amorphous Ta55Zr31Ti14 oxide / ML-r2SCAN with HSE06's shift (remark: a learned potential made the glass; this method failed a lab check) / predicted Tauc gap 4.50 eV
ErNiGe2 [P3m1] / ML-DFT-r2SCAN / modulus of rigidity (G) 46.4 GPa
CaAg2WS4 [P-1], W vacancy defect, in the growth regime where the defect forms most readily / ML-r2SCAN+rVV10 with HSE06 band edges (remark: further charges may be stable) / defect formation energy E^f for a mid-gap Fermi level 1.77 eV
SrCaCdP2 [Cmc21], Sr vacancy defect, in the growth regime where the defect forms most readily / ML-r2SCAN with HSE06 band edges (remark: further charges may be stable) / defect formation energy E^f for a mid-gap Fermi level 1.70 eV
InGaAs (In content 12.5%)/In0.4375Ga0.5625As0.125P0.875 heterojunction, strained to Ge (001) / ML-HSE06+SOC (remark: this method failed a lab check) / conduction band lineup (In0.4375Ga0.5625As0.125P0.875 measured from In0.125Ga0.875As) 0.28 eV
YWN3 [Pna21], calculated at 300 K / ML-DFT-r2SCAN / κ_L (isotopically pure) 7.2 W/m-K
IrSn2Ga [I41/amd] / ML-DFT-r2SCAN / modulus of rigidity (G) 43.0 GPa
Pm-3m MgAu(111) on P6/mmm Li3N(10-10) / ML-r2SCAN+rVV10 with HSE06 band edges (remark: this method failed a lab check) / n-type Schottky barrier 0.59 eV
R-3 Mo3Te4(10-11) on R-3m KYS2(10-11) / ML-r2SCAN+rVV10 with HSE06 band edges (remark: this method failed a lab check) / n-type Schottky barrier 1.68 eV
β-(Al0.75In0.25)2O3/β-Ga2O3 heterojunction, strained to β-AlGaO3 (001) / an ML model of a dielectric-dependent hybrid+SOC (remark: this method failed a lab check) / valence band lineup (β-Al1.5In0.5O3 measured from β-Ga2O3) -0.17 eV
Mg3HfO2(BO3)2 [C2/m] / ML-r2SCAN+U and HSE06 / optical permittivity ε_opt 2.99
film of HfSi2 on Cd2SeTe (001) / ML-DFT-r2SCAN / energy per unit interface area -0.09 J m-2
amorphous Sn32In26Al25Ga17 oxide / ML-DFT-r2SCAN (remark: a learned potential made the glass) / static k value 13.1
FeB [Cmcm], (111) surface / ML-DFT-r2SCAN / adsorption energy E_ads of H at the r2SCAN level -0.34 eV
Hf12Sc3Ta3N7 [P-1] / ML-DFT-r2SCAN (remark: without LO-TO splitting) / ω_max(Γ) 588 cm-1
LiGd2SbN6 [P-1] / ML-DFT-r2SCAN / static dielectric constant ε_0 20.1